Task: estimate the ML-r2SCAN+rVV10 result for Cs3Na6Sn3Sb3Se12S4 in C2/c.
Answer: predicted least direct gap with spin-orbit coupling 2.0 eV

Task: estimate the ML-DFT-HSE06 result for ordered Ba$_{0.5}$Sr$_{0.5}$Mo$_{0.5}$W$_{0.5}$PtO$_{6}$ in P$\bar{1}$, No. 2.
Answer: predicted least direct gap with spin-orbit coupling 2.2 eV

Task: estimate the ML-DFT-r2SCAN result for ordered Na$_{0.5}$Li$_{0.5}$TlSeO$_{5}$ in P$\bar{1}$, No. 2.
Answer: predicted least direct gap with spin-orbit coupling 2.0 eV

Q: What does ML-DFT-r2SCAN give for LiSr2Mg2ScN4 in P21/c?
A: The predicted least direct gap with spin-orbit coupling is 2.5 eV.

Task: estimate the ML-DFT-HSE06 result for Sr$_{2}$MgZrS$_{5}$ in Cmc2$_{1}$, No. 36.
Answer: predicted least direct gap with spin-orbit coupling 2.1 eV

Task: estimate the ML-DFT-HSE06 result for Hf$_{3}$W$_{2}$O$_{12}$ in Pbcn, No. 60.
Answer: predicted least direct gap with spin-orbit coupling 5.7 eV

Task: estimate the ML-DFT-r2SCAN result for Ba5Nb4O15 in P-3m1.
Answer: predicted least direct gap with spin-orbit coupling 3.2 eV

Q: What does ML-DFT-HSE06 give for FrAgCl2 in Cmcm, #63?
A: The predicted least direct gap with spin-orbit coupling is 3.8 eV.